Rough figures, taken from calculations and perturbed at random.

The approximate r2SCAN number for the lowest total energy found for defects 5.68 Å apart minus that of the nearest pair in the 0 charge state of a substitutional aluminum atom complexed with a substitutional phosphorus atom in Ge is about 0.4 eV.
Modelling a nitrogen substitutional on oxygen complexed with a tin substitutional on indium in bixbyite In2O3 with approximate r2SCAN, one finds that the lowest total energy found for defects 4.55 Å apart minus that of the nearest pair in the 0 charge state is 0.33 eV.
For a substitutional germanium atom complexed with a substitutional silicon atom in C (Fd-3m, cubic), the lowest total energy found for defects 2.52 Å apart minus that of the nearest pair in the 0 charge state expected from approximate r2SCAN is -3.02 eV.
Our approximate r2SCAN estimate of the lowest total energy found for defects 4.56 Å apart minus that of the nearest pair in the -2 charge state for Sc on Zr's site next to Y on Zr's site in monoclinic ZrO2 (P21/c) is -0.1 eV.
If you need the lowest total energy found for defects 5.08 Å apart minus that of the nearest pair in the +2 charge state for a silicon substitutional on indium complexed with a tin substitutional on indium in cubic In2O3, approximate r2SCAN gives about 0.1 eV.
For reference, the approximate r2SCAN lowest total energy found for defects 3.73 Å apart minus that of the nearest pair in the 0 charge state for Ca on Ga's site next to S on N's site in wurtzite GaN (P63mc) is 0.03 eV.
In the approximate r2SCAN description of a potassium substitutional on tin complexed with a vacancy on the oxygen sublattice in alpha-SnO (P4/nmm, tetragonal), the lowest total energy found for defects 4.24 Å apart minus that of the nearest pair in the +1 charge state is about 0.2 eV.
If approximate r2SCAN is used for a carbon substitutional on oxygen complexed with a calcium substitutional on zirconium in m-ZrO2, the resulting lowest total energy found for defects 3.88 Å apart minus that of the nearest pair in the -4 charge state is -0.5 eV.
The predicted lowest total energy found for defects 4.35 Å apart minus that of the nearest pair in the 0 charge state for B on C's site next to N on C's site in 4H-SiC (P63mc), using approximate r2SCAN, is 0.1 eV.
Turning to N on O's site next to Y on La's site in hexagonal La2O3 (P-3m1), the approximate r2SCAN lowest total energy found for defects 5.15 Å apart minus that of the nearest pair in the -1 charge state amounts to 0.23 eV.
